1. YInO$_3$(10-10) deposited on ZnTe(110): ML-r²SCAN+rVV10 (remark: this method failed a lab check) separation work 0.70 J m⁻²
2. film of monoclinic TiS₃ (101̄) on rhombohedral BaSnF₆ (112̄0): ML-r²SCAN+rVV10 (remark: this method failed a lab check) separation work 0.25 J m⁻²
3. ScF$_3$(110) deposited on trigonal SiO$_2$(10-11), lattice match 4: ML-r²SCAN+rVV10 (remark: this method failed a lab check) separation work 2.25 J m⁻²
4. CuTe(001) deposited on SrBiO$_3$(010): ML-r²SCAN+rVV10 (remark: this method failed a lab check) separation work 0.33 J m⁻²
5. Pnma SrCaSi(100) on P-4m2 Ga2AsP(100) [zincblende (110)]: ML-r²SCAN+rVV10 (remark: this method failed a lab check) separation work 1.25 J m⁻²
6. PdGe(011) deposited on trigonal SiSe$_2$(01-11): ML-r²SCAN+rVV10 (remark: this method failed a lab check) separation work 0.79 J m⁻²
7. TbAs(100) deposited on BeS(111)B: ML-r²SCAN+rVV10 (remark: this method failed a lab check) separation work 1.05 J m⁻²
8. TiH$_2$(112) deposited on ZrGeO$_4$(112): ML-r²SCAN+rVV10 (remark: this method failed a lab check) separation work 2.34 J m⁻²
9. Cu$_2$CdGeSe$_4$(001) deposited on CdCl$_2$(0001): ML-r²SCAN+rVV10 (remark: this method failed a lab check) separation work 0.25 J m⁻²
10. Mg(0001) deposited on Ga$_2$AsP(100) [zincblende (110)]: ML-r²SCAN+rVV10 (remark: this method failed a lab check) separation work 1.12 J m⁻²
11. Fm-3m MgO(100) on P213 RuSi(110): ML-r²SCAN+rVV10 (remark: this method failed a lab check) separation work 0.89 J m⁻²
12. Pd$_{16}$S$_7$(110) deposited on BiInO$_3$(010): ML-r²SCAN+rVV10 (remark: this method failed a lab check) separation work 1.40 J m⁻²
13. LiCl(100) deposited on Zr$_3$Al$_3$C$_5$(0001): ML-r²SCAN+rVV10 (remark: this method failed a lab check) separation work 0.68 J m⁻²
14. Bi$_2$OS$_2$(001) deposited on MgS(100): ML-r²SCAN+rVV10 (remark: this method failed a lab check) separation work 0.52 J m⁻²
15. NiAl(110) deposited on ScNiSb(110): ML-r²SCAN+rVV10 (remark: this method failed a lab check) separation work 2.52 J m⁻²
16. P2/c ZnWO4(111) on F-43m InP(110): ML-r²SCAN+rVV10 (remark: this method failed a lab check) separation work 0.63 J m⁻²